Machine-learned estimates follow: all values approximate what the named method would give, and none is a calculation or measurement. Some random noise has been added.

Method: surrogate r2SCAN; property: dopant segregation energy (best interface site relative to the semiconductor interior, negative if the interface is preferred); structure: an extra S atom between lattice sites in the interfacial region of Tl/Ge(001) (remark: an idealized interface); value: -2.50 eV.
For the vacancy-centred Mg2V cluster in germanium after capturing an interstitial C atom, we find the surrogate HSE06 capture energy (drop in energy on adding one neutral interstitial to the neutral cluster) to be 3.6 eV.
Evaluating the separation energy per unit area (after relaxation, impurity kept on the side that minimizes the energy) for the Al3Sc(111)/Zr-ended ZrB2(0001) (aluminium diboride structure) interface after the addition of B at 0.88 monolayer coverage (remark: not checked against measurements) with surrogate r2SCAN gives 3.20 J/m2.
The pair binding energy for Na at an interstitial site with Ta substituting for Sc as its nearest neighbour in Sc2O3 (Ia-3) (remark: all defects neutral), according to surrogate HSE06, is 0.1 eV.
Next is an interface between Gd (hcp) and SiGe(110) containing Ti at an interstitial site (remark: an idealized interface), where surrogate r2SCAN puts the best-site segregation energy at -4.0 eV.
Surrogate HSE06 | an extra Au atom between lattice sites and Mg on the Si sublattice side by side in SiGe | binding energy (neutral pair relative to its separate neutral parts, positive if bound) | 1.6 eV
Evaluating the full dissociation energy (cost of separating the cluster into a vacancy and individual dopants, all neutral) for a vacancy whose nearest neighbours include one Sn and three Al in germanium with surrogate HSE06 gives about 2.0 eV.
The relaxed work of separation (cost per unit area of detaching the film, with the impurity on the more favourable face) obtained with surrogate r2SCAN+rVV10 for the La(111)/TiN(001) (rock salt structure) junction incorporating C at 1.06 monolayer coverage (remark: this method has passed no lab check, and failed one on pairs that react) is 0.41 J/m2.
Checked the surrogate r2SCAN dopant segregation energy (positive if the dopant prefers the semiconductor interior to every interface site) for Pd at an interstitial site at the plane of contact between Yb and Si(001) (remark: an idealized interface) and got -2.27 eV.
The value we adopt for the surrogate r2SCAN solute segregation energy (energy with the dopant at its preferred interface site less that with it in the semiconductor) of the Ca5Ge3/Si(110) heterointerface hosting P on a host lattice site (remark: an idealized interface) is -0.8 eV.
With the surrogate r2SCAN functional, the energy of segregation (dopant at the optimal interface site minus dopant in the semiconductor) for an extra Cl atom between lattice sites at the junction of Cr and SiGe(001) (remark: an idealized interface) works out to about -1.9 eV.
The entry for a defect pair in germanium with a single Nb interstitial next to an extra Pt atom between lattice sites records the surrogate HSE06 pair binding strength (energy by which the neutral pair lies below its separate neutral constituents) as about 1.1 eV.
The surrogate r2SCAN value of the energy of segregation (dopant at the optimal interface site minus dopant in the semiconductor) for the Bi (arsenic type)/Si(001) interface with a substitutional Te atom (remark: an idealized interface) is -1.76 eV.
Property: relaxed interfacial work of separation; system: Nb(110) on rock salt-type MgO(001) with H at 0.44 monolayer coverage where the two meet (remark: not checked against measurements); surrogate r2SCAN value: 0.22 J/m².
For the binding energy (drop in energy from two distant neutral defects to one neutral pair) for the nearest-neighbour configuration of F on the Ge sublattice and Mg at a site normally held by Ge in SiGe, the surrogate HSE06 value is 2.0 eV.
Within the surrogate r2SCAN approximation, the minimum segregation energy (interface minus semiconductor interior, at the most favourable site) for an extra Cr atom between lattice sites at the plane of contact between Pd (fcc) and SiGe(110) (remark: an idealized interface) takes the value -2.5 eV.
Modelling the first-neighbour pair formed by Sn substituting for Si and Co substituting for Si in SiGe, ordered as zinc blende (the real alloy is random) (remark: all defects neutral) with surrogate HSE06, one finds that the binding energy is 0.4 eV.
